Estimated by a model fitted to DFT

According to estimated HSE06 hybrid DFT, a C–Ni defect pair (CO–NiHf) in monoclinic hafnium dioxide has a complex binding energy for C_O²⁻ + Ni_Hf³⁻ ⇌ (C_O-Ni_Hf)⁵⁻ (isolated defects minus complex) of -1.11 eV.